# ML estimates for known or invented materials (not simulated directly)

NbBO4(110) (I4_1/amd) on top of LuNbO4(010) (C2/c); ML-r2SCAN+rVV10 (remark: this method failed a lab check); interfacial work of separation 1.0 J m⁻²
Au2AgTiP5 (112) (Pm); ML-r2SCAN+rVV10; workfunction 5.0 eV
Ba2TlSbO6 (C2/m); ML-DFT (r2SCAN); electron effective mass 0.24 m0
V2CrHg2Br2O6 (Pmm2); ML-r2SCAN+U; formation enthalpy -1.7 eV/atom
BiInS3 (Pnma), In and Bi on each other's sites, charge: 0; ML-r2SCAN+rVV10; formation energy of a close antisite pair 1.4 eV
Fr2CeCl6 (P-3m1); ML-DFT (r2SCAN); K_0 13 GPa
Ca2YRuO6 (P21/c), (011) surface; ML-DFT (r2SCAN); specific surface energy 1.4 J m⁻²
MnCs2S2 (Ibam), neutral point defect V(S), S-rich; ML-r2SCAN+rVV10; E_form 4.5 eV
BaNi3 (10-10) (P6_3/mmc); ML-RPBE; adsorption energy of OH calculated with the RPBE functional -1.1 eV
BiNiSc (F-43m), point defect Ag(i), at the allowed chemical potentials that minimize its formation energy; ML-r2SCAN with HSE06 band edges (remark: further charges may be stable); formation energy (E_F = E_g/2) 2.2 eV
Cd2Hf (I4/mmm); ML-DFT-PBEsol; predicted band gap 0.0 eV
C13H12O2 (P-1); ML-hybrid DFT (HSE06); formation enthalpy -0.1 eV/atom
BaLi4Ti2O9 (Cm); ML-hybrid DFT (HSE06); ε_s 13
CuZn(110) on Mg-ended KMgF3(001) (cubic perovskite structure); ML-r2SCAN+rVV10 (remark: this method failed a lab check); interfacial work of separation 0.4 J m⁻²
Ca2FePt2 (Immm), (001) surface; ML-RPBE; RPBE-calculated carbon adsorption energy ΔE_C* 3.3 eV
Ni(111) contact to 1L GaTe; ML-r2SCAN+rVV10; W_ad (unrelaxed) 1.1 J m⁻²
largely disordered Be3Pt/HfO2 interface; ML-DFT (r2SCAN) (remark: a learned potential made the glass; this method failed a lab check); gate electrode EWF 3.8 eV
La-terminated La2SiO5(010) (X1 oxyorthosilicate type)/Zn(0001) interface; ML-r2SCAN+rVV10 with HSE06 band edges; electron barrier height 2.3 eV
Ga4Mn4TeSeS6 (P222_1), point defect N(Se); ML-r2SCAN with HSE06 band edges (remark: further charges may be stable); (0/-) acceptor level above the valence band 0.4 eV
Nb3N/ZrO2 interface; ML-DFT (r2SCAN) (remark: a learned potential made the glass; this method failed a lab check); gate electrode EWF 3.9 eV
ZnTe(100) (F-43m) on top of Si3N4(10-10) (P6_3/m); ML-r2SCAN+rVV10 (remark: this method failed a lab check); interfacial work of separation 1.4 J m⁻²
Cs2Te3 (Fmmm), As on Te's site; ML-r2SCAN+rVV10 with HSE06 band edges (remark: further charges may be stable); (0/-) acceptor level above the valence band 1.1 eV
PtCs4H6 (Im-3m); ML-r2SCAN+rVV10; K_0 14 GPa
In2Ag3Sr (P-3m1); ML-DFT (r2SCAN); K_0 52 GPa
Ru (P63/mmc), dilute Ga solute; ML-DFT (r2SCAN); heat of solution with respect to the pure elemental solute -0.1 eV
CuBa4Sb2 (R-3m); ML-r2SCAN+rVV10; predicted band gap 0.0 eV
Pb3In3Mo2S4 (P3m1); ML-r2SCAN+rVV10 (remark: without LO-TO splitting); highest Γ-point phonon frequency 366 cm-1
Si0.52Ta0.23B0.21Al0.04O1.99 glass; ML-r2SCAN with HSE06's shift (remark: a learned potential made the glass; this method failed a lab check); predicted Tauc gap 5.3 eV
amorphous Ge31Sb40Se29; ML-DFT (r2SCAN) (remark: a learned potential made the glass); static dielectric constant 30
GaPoO4 (Cmmm); ML-r2SCAN+U; Drude plasma frequency 2.8 eV
LiCl(100) (Fm-3m) on top of WC(11-20) (P-6m2); ML-r2SCAN+rVV10 (remark: this method failed a lab check); interfacial work of separation 0.8 J m⁻²
Cu2GaBTe4 (I-4), at 300 K; ML-DFT (r2SCAN); phonon thermal conductivity of the isotopically pure crystal 10 W m⁻¹ K⁻¹